Rough figures, taken from calculations and perturbed at random

approximate r2SCAN run on Nb, Cu on the Nb site paired with a Nb vacancy, bcc finished: activation energy for migration (in all three dimensions) = 0.84 eV
approximate r2SCAN run on hcp Co, N_int finished: rate-limiting migration barrier (within the (0 0 1) plane) = 1.68 eV
approximate HSE06 run on LaAlO3 (R-3c), Cl on interstitial sites in charge state -1, rhombohedral (remark: The lowest form's or the saddle's largest moves, in the smaller cell and then in HSE06, add up to over 0.8 Å, so HSE06's value is less sure) finished: energy barrier for diffusion (excluding formation) (in all three dimensions) = 1.2 eV
approximate r2SCAN run on ZrSiO4, interstitial Ga, q = +1, zircon-type finished: energy barrier for diffusion (excluding formation) (along [0 0 1]) = 0.24 eV
approximate r2SCAN run on GeO2 (P42/mnm), migration of interstitial As, rutile, charge +3 finished: migration barrier (along [0 1 0]) = 1.71 eV
approximate r2SCAN run on GaP, interstitial Au in the +1 charge state, zinc-blende finished: long-range migration barrier (in all three dimensions) = 0.82 eV
approximate r2SCAN run on AlN (P63mc), +2 state of C interstitial, wurtzite finished: activation energy for migration (within the (0 0 1) plane) = 0.91 eV
approximate HSE06 run on 4H-SiC, F(i)(-1) finished: rate-limiting migration barrier (within the (0 0 1) plane) = 2.62 eV
approximate r2SCAN run on Sc2O3 (Ia-3), interstitially diffusing Ge [0], bixbyite finished: migration barrier (in all three dimensions) = 1.49 eV
approximate r2SCAN run on Ge (Fd-3m), Bi(Ge) diffusing via V(Ge) in charge state -2, diamond-cubic, unpaired electrons: 1 (remark: At the lowest form or the saddle a carrier is only weakly bound, and spreads over much of the supercell; The program warned of excitonic_instability at the lowest form or on the highest hop, so an electronic state may not be the lowest) finished: hopping barrier for long-range diffusion (in all three dimensions) = 1.13 eV
approximate r2SCAN run on Cu2O (Pn-3m), migration of interstitial Co, cuprite, charge 0, unpaired electrons: 3 (remark: The search reached its limit of time before it had tried every likely hop, so a lower path is likelier than usual; Not every hop of the path was converged in the final supercell) finished: migration energy (in all three dimensions) = 0.71 eV
approximate r2SCAN meta-GGA run on rock-salt tantalum monocarbide (Fm-3m, #225), vacancy-mediated vanadium diffusion on the tantalum sublattice (remark: The lowest form has the vacancy as far from the guest as the definition allows, so they may repel, and be kept together only by the definition) finished: migration barrier (in all three dimensions) = 5.09 eV
approximate r2SCAN run on In2O3, Mn_i, q = +3, bixbyite, unpaired electrons: 4 (remark: r2SCAN's barrier changed by +0.40 eV from the smaller supercell to the larger, so it may not be converged in the cell's size) finished: energy barrier for diffusion (excluding formation) (in all three dimensions) = 1.04 eV
approximate r2SCAN run on rock-salt MgO, Na substituting Mg and migrating via a Mg vacancy in charge state -3 (remark: The guest and the vacancy have formal charges of one sign, so they may repel, and be kept together only by the definition) finished: long-range migration barrier (in all three dimensions) = 1.79 eV
approximate r2SCAN run on La2O3 (P-3m1), interstitial Al diffusion, hexagonal, charge +1 (remark: The lowest form's or the saddle's largest moves, in the smaller cell and then in HSE06, add up to over 0.8 Å, so HSE06's value is less sure) finished: hopping barrier for long-range diffusion (within the (0 0 1) plane) = 1.29 eV
approximate HSE06 run on Si2N2O (Cmc21), mobile interstitial Cl in the +1 charge state, orthorhombic finished: migration barrier (along [0 0 1]) = 0.82 eV
approximate r2SCAN run on CaF2 (Fm-3m), Ca-site Sc with an adjacent Ca vacancy [-1], fluorite-type finished: migration barrier (in all three dimensions) = 2.23 eV
approximate r2SCAN run on GaAs, mobile interstitial Cl in the -1 charge state, zinc-blende finished: kinetic barrier to long-range diffusion (in all three dimensions) = 0.5 eV
approximate HSE06 run on YOF (R-3m), interstitial Ni atoms in the +2 charge state, rhombohedral, unpaired electrons: 2 (remark: In r2SCAN the search met a form with two or more host atoms on other elements' sites, 2.5 eV under the path's top) finished: rate-limiting migration barrier (within the (0 0 1) plane) = 2.78 eV
approximate r2SCAN run on zinc-blende CdTe, P interstitial [-1] (remark: In r2SCAN, at the highest saddle, a mostly filled level lies 0.28 eV above the host's conduction edge, so with that method's gap the defect may not hold this charge there) finished: migration energy (in all three dimensions) = 0.96 eV
approximate r2SCAN run on MoS2, mobile interstitial Ti [+2], bulk 2H, unpaired electrons: 2 (remark: r2SCAN's barrier changed by -0.16 eV from the smaller supercell to the larger, so it may not be converged in the cell's size) finished: activation energy for migration (within the (0 0 1) plane) = 0.81 eV
approximate r2SCAN run on HfZrO4 (Pc), +5 state of interstitial P atoms, ordered ferroelectric (remark: r2SCAN's barrier changed by -0.33 eV from the smaller supercell to the larger, so it may not be converged in the cell's size) finished: diffusion barrier (along [1 0 0]) = 1.05 eV
approximate r2SCAN run on BeO, +3 state of the La interstitial, wurtzite finished: hopping barrier for long-range diffusion (in all three dimensions) = 2.92 eV